ML estimates for real and hypothetical materials:

ML-r2SCAN+rVV10 run on Rb2SrSnBr2Cl4 (P21/c, no. 14), (110) slab finished: surface energy = 0.25 J/m²
ML-DFT-r2SCAN run on yttrium sulfide (Y2S3) (C2/m, no. 12), (101) slab finished: surface energy = 0.51 J/m²
ML-DFT-r2SCAN run on K5Sc3F14 (Ama2), (110) surface finished: surface energy = 0.37 J/m²
ML-r2SCAN+rVV10 run on B3(NO2)4(NO3)16As (P-1, no. 2), (01-1) slab finished: surface energy = 0.17 J/m²
ML-DFT-r2SCAN run on BaSnPb (Pnma), (210) surface finished: surface energy = 0.37 J/m²
ML-DFT-r2SCAN run on C2IrGe3 (I41/acd, no. 142), (001) slab finished: surface energy = 0.90 J/m²
ML-DFT-r2SCAN run on ScCuBi3Cl11 (C2/m, no. 12), (100) slab finished: surface energy = 0.09 J/m²
ML-r2SCAN+rVV10 run on LuRh3Al (Pm-3m, no. 221), (110) slab finished: surface energy = 2.39 J/m²